crystal & symmetry & theory & estimated band-gap energy [eV] \\
\hline
triclinic K$_{4}$SeO$_{5}$ & #2 & ML-HSE06 hybrid DFT & 3.61 \\